Machine-learning estimates, not calculations

With estimated r²SCAN, we obtain for W diffusing interstitially in β-Ga2O3 (q = 0) a migration barrier of 1.19 eV.

Calculations on Li migration by the vacancy mechanism in TiN in Fm-3m (rock-salt, on N's site, paired with a vacancy of N) with ML-estimated r²SCAN yield a migration barrier of 3.15 eV.

With ML-r²SCAN, we obtain for Mg diffusing interstitially in zinc-blende ZnTe (q = +2) a migration barrier of 0.72 eV.

With ML-estimated HSE06, we obtain for P diffusing interstitially in orthorhombic Si2N2O (q = 0) a migration barrier of 1.01 eV.